{"compound": "SnO2(110)/TiAl(101) interface", "method": "ML-r2SCAN+rVV10", "remark": "this method failed a lab check", "W_sep [J/m^2]": 3.00}
{"compound": "CuGaS2", "space_group": "I-42d, no. 122", "system": "zinc atom occupying a copper lattice site", "method": "ML-r2SCAN with HSE06 band edges", "remark": "further charges may be stable", "E(+/0) - E_VBM [eV]": 2.11}
{"compound": "In2WO6", "space_group": "P321", "method": "ML-r2SCANh", "remark": "without LO-TO splitting", "top zone-centre optical mode [1/cm]": 861}
{"compound": "CoNiO6Th2", "space_group": "R-3, no. 148", "method": "ML-DFT-HSE06", "high-frequency dielectric constant": 4.77}
{"compound": "CaSTe", "space_group": "Pnma", "method": "ML-r2SCAN+rVV10", "predicted band gap [eV]": 0.46}
{"compound": "(100)-oriented I2Yb surface", "space_group": "Pbcn, no. 60", "method": "ML-DFT-r2SCAN", "ionization energy [eV]": 3.77}
{"compound": "Be4Te3Se", "space_group": "P-4m2", "system": "Al on Be's site, in the growth that favours it most", "method": "ML-r2SCAN with HSE06 band edges", "remark": "further charges may be stable", "formation energy with the Fermi level at midgap [eV]": 0.57}
{"compound": "Mo2Se in bilayer form", "method": "ML-r2SCAN+rVV10", "remark": "this method failed a lab check", "work of separation W_sep [J/m^2]": 0.419}
{"compound": "Ba2O6SrTe", "space_group": "R-3, no. 148", "method": "ML-DFT-HSE06", "high-frequency dielectric constant": 3.44}
{"compound": "(201)-oriented AcS4Tl2Y surface", "space_group": "P2/m, no. 10", "system": "from the bulk band edges", "method": "ML-r2SCAN+rVV10", "ionization energy [eV]": 4.53}
{"compound": "In0.0625Ga0.9375N/GaN (substrate: In0.3125Al0.6875N(0001))", "method": "ML-HSE06 + SOC", "remark": "this method failed a lab check", "conduction band offset (GaN relative to In0.0625Ga0.9375N) [eV]": 0.13}
{"compound": "(11-1)-oriented BNi5 surface", "space_group": "P2_1/c, no. 14", "method": "ML-DFT-r2SCAN", "workfunction [eV]": 4.83}
{"compound": "C4Pd13Tb4", "space_group": "Cmmm, no. 65", "method": "ML-DFT-r2SCAN", "remark": "4f levels left out", "predicted band gap [eV]": 0.00}
{"compound": "AgLa2S4", "space_group": "Fd-3m, no. 227", "method": "ML-DFT-r2SCAN", "formation energy from the elements [eV atom⁻¹]": -1.64}
{"compound": "As3CsNi4", "space_group": "P4/mmm, no. 123", "method": "ML-r2SCAN+rVV10", "formation energy from the elements [eV atom⁻¹]": -0.37}
{"compound": "Fe2O12P3Pb", "space_group": "C2/c, no. 15", "system": "at T = 300 K", "method": "ML-r2SCAN+U", "lattice thermal conductivity κl in the absence of isotopic disorder [W/(m K)]": 1.41}